Estimates for ideal, clean interfaces

{"compound": "film of TiSi₂(010) (Fddd) on Sr(101̄0) (P6₃/mmc)", "method": "ML-estimated r²SCAN+rVV10", "interface separation energy [J/m^2]": 1.9}
{"compound": "P42/nmc ZrO2(100) on P-62m NaO(10-10)", "method": "ML-estimated r²SCAN+rVV10", "interface separation energy [J/m^2]": 1.7}
{"compound": "film of Pt₃Si(101̄) (C2/m) on SnO₂(100) (P4₂/mnm)", "method": "ML-estimated r²SCAN+rVV10", "remark": "this method failed a lab check: work of separation", "interface separation energy [J/m^2]": 1.4}
{"compound": "Fd-3m Ti2C(111) on Fm-3m Co2FeAl(111)", "method": "ML-estimated r²SCAN+rVV10", "interface separation energy [J/m^2]": 4.7}